Surrogate-model predictions for known or invented materials.

- tungsten digermanide/AlGaN2(000-1) stack: ML-r2SCAN meta-GGA interface energy 2.13 J/m²
- RhO2 on Ga2AsSb(001): ML-r2SCAN meta-GGA interface energy -2.78 J/m²
- dicalcium nitride/gallium arsenide (110) stack: ML-r2SCAN meta-GGA interface energy -0.40 J/m²
- BaSi6/beryllium telluride (001) stack: ML-r2SCAN meta-GGA interface energy -0.81 J/m²